{"formula": "Y2Mg3Tl3", "sg": "P63/mcm", "xc": "ML-r2SCAN meta-GGA", "plasma frequency [eV]": 3.2}